The numbers that follow are not calculations or measurements: all are machine-learned estimates of what the specified method would give. Some random noise has been added.

We report the ML-r2SCAN+rVV10 interfacial work of separation (both surfaces relaxed, impurity retained by the one that binds it more strongly) for Tl(0001) deposited over F at a dose of 1.2e15 cm^-2 on PtCoO2(11-20) (remark: this method has passed no lab check, and failed one on pairs that react) as 1.40 J/m2.
The ML-HSE data give the association energy (neutral defects, positive if bound) for Ag on Ge's site next to interstitial S in diamond-cubic Ge (Fd-3m) as 1.12 eV.
Turning to interstitial Ag held at the vacancy-centred C2V cluster in Si, the ML-HSE interstitial trapping energy (energy before capture minus energy after, neutral charge states throughout) amounts to 4.4 eV.
Going by ML-HSE, the pair binding energy (neutral defects, energy cost of separating the pair) for the Cd(Al)–Liᵢ complex in rhombohedral lanthanum aluminium oxide should be about 4.53 eV.
